Estimates, from a fitted model

# ML-estimated atomic volume [Å³]; ML-estimated Debye temperature [K]
AgHf<sub>2</sub> is 20.4 246
Rb<sub>3</sub>Nb<sub>2</sub>GaS<sub>11</sub> is 26.4 209
NaLuW2O8 is 12.21 315
P-3m1 Na2RbYP2O8 is 13.80 432
PCl<sub>5</sub> (phosphorus(V) chloride) (Pbcm) is 28.0 159
Na<sub>2</sub>HgC<sub>4</sub>N<sub>4</sub> is 20.3 140
SmCoTe<sub>2</sub>ClO<sub>6</sub> is 16.17 275
CaCe<sub>2</sub>Si<sub>2</sub>B<sub>2</sub>O<sub>11</sub> is 11.57 567
Si8H5Fe2O6S2 is 15.55 378
KNa6PbO6 is 14.49 373
Y3RhC4 is 14.09 489
ErPt<sub>4</sub>Sb<sub>2</sub> is 18.92 185
Y<sub>5</sub>Co<sub>5</sub>Ga<sub>12</sub>Fe<sub>4</sub>Si<sub>6</sub> is 15.62 409
Ge4H8Br2CoO2 is 14.90 208
Ti4InP is 16.56 394
K<sub>3</sub>VH<sub>2</sub>Ge<sub>2</sub>O<sub>10</sub> is 14.12 348